{"formula": "cubic C(111) on a MgTiO3(10-14) substrate", "xc": "ML-r2SCAN+rVV10 with HSE06 band edges", "valence band offset ΔEv (positive if lower in MgTiO3) [eV]": 2.32}
{"formula": "Pt(100)/ZnSiN2(010)", "xc": "ML-r2SCAN+rVV10 with HSE06 band edges", "remark": "this method failed a lab check", "Ec − EF at the interface [eV]": 2.73}
{"formula": "ScPt(110)/CdSiAs2(110)", "xc": "ML-r2SCAN+rVV10 with HSE06 band edges", "remark": "this method failed a lab check", "Ec − EF at the interface [eV]": 0.55}
{"formula": "RhZr4Mg", "sg": "R3m", "case": "(01-15) facet", "xc": "ML-r2SCAN meta-GGA", "work function [eV]": 3.70}
{"formula": "CdMgTe (Cd fraction 0.625)/CdMgTe (Cd fraction 0.4375) interface (substrate: MgTe(001))", "xc": "ML-HSE06+SOC", "remark": "this method failed a lab check", "conduction band offset ΔEc (positive if lower in Cd0.625Mg0.375Te) [eV]": 0.18}
{"formula": "La2P4O13", "sg": "C2/c", "xc": "ML-r2SCAN meta-GGA", "hole mass [m_0]": 8.3}
{"formula": "41.8B2O3·38.3SiO2·19.9MgO glass", "xc": "ML-r2SCAN+rVV10", "remark": "a learned potential made the glass", "energy of formation [eV/atom]": -2.70}
{"formula": "ZrKSe2", "sg": "R-3m", "xc": "ML-HSE06 hybrid DFT", "predicted energy band gap [eV]": 0.00}
{"formula": "Cs5K2AgTe2Pd3", "sg": "P21/m", "xc": "ML-r2SCAN+rVV10", "hole mass [m_0]": 2.86}
{"formula": "Ta2RaRb2O7", "sg": "I4/mmm", "case": "(110) facet", "xc": "ML-r2SCAN meta-GGA", "ionization energy [eV]": 5.44}
{"formula": "56.8B2O3·18.9K2O·19.8SiO2·4.5Al2O3 glass", "xc": "ML-r2SCAN+rVV10", "remark": "a learned potential made the glass", "energy of formation [eV/atom]": -2.61}
{"formula": "GaTh2Si3", "sg": "Imm2", "case": "(121) facet", "xc": "ML-r2SCAN meta-GGA", "work function [eV]": 3.76}
{"formula": "β-Al0.5In0.25Ga1.25O3/β-AlGaO3 interface (substrate: β-Al1.25In0.5Ga0.25O3(−201))", "xc": "an ML model of a dielectric-dependent hybrid+SOC", "remark": "this method failed a lab check", "conduction band offset ΔEc (positive if lower in β-Al0.5In0.25Ga1.25O3) [eV]": 0.50}
{"formula": "Ge31Te20Se49 glass", "xc": "ML-r2SCAN meta-GGA", "remark": "a learned potential made the glass", "static relative permittivity": 11.6}
{"formula": "t-HfO2(101) on a SnO2(101) substrate", "xc": "ML-r2SCAN+rVV10 with HSE06 band edges", "valence band offset ΔEv (positive if lower in SnO2) [eV]": -0.12}
{"formula": "AlGaAg2O4", "sg": "Pnnm", "xc": "ML-r2SCAN meta-GGA", "remark": "without LO-TO splitting", "highest-frequency Γ mode without LO–TO splitting [cm-1]": 739}